Neural-network predictions for known or invented materials.

ML-r2SCAN+rVV10 gives a LiInS3(-111) slab (P-1) a VBM depth below vacuum of 5.77 eV.
ML-r2SCAN+D4 gives a Na2YbHoS4(10-14) slab (R-3m) (remark: 4f levels left out) a VBM depth below vacuum of 5.27 eV.
ML-r2SCAN meta-GGA gives an Y2Ti4O11(11-20) slab (R-3c) a VBM depth below vacuum of 6.98 eV.
ML-r2SCAN+rVV10 gives a KAlTe2(010) slab (Pmc21) a VBM depth below vacuum of 3.34 eV.
ML-r2SCAN+D4 predicts that the (021) surface of BiPO4 (P21/m) has a VBM depth below vacuum of 7.18 eV.
ML-r2SCAN meta-GGA gives a LuHfTaN4(010) slab (Cmc21) a VBM depth below vacuum of 5.22 eV.
ML-r2SCAN+rVV10 gives a SrAlSbO(11-20) slab (P63mc) a VBM depth below vacuum of 4.29 eV.
ML-r2SCAN+rVV10 predicts that a KBiTe2(10-14) slab (R-3m) has a VBM depth below vacuum of 4.86 eV.
ML-DFT-LDA gives a RbKBa5Nb8O26(10-1) slab (P2/m) a VBM depth below vacuum of 5.34 eV.
ML-r2SCAN meta-GGA predicts that the (111) surface of Rb2KAlF6 (Fm-3m) has a VBM depth below vacuum of 5.83 eV.
ML-r2SCAN meta-GGA predicts that the (01-11) surface of K3TmV2O8 (P-3m1) (remark: 4f levels left out) has a VBM depth below vacuum of 5.52 eV.
ML-r2SCAN meta-GGA predicts that a Ba2SnO4(010) slab (Cmce) has a VBM depth below vacuum of 3.88 eV.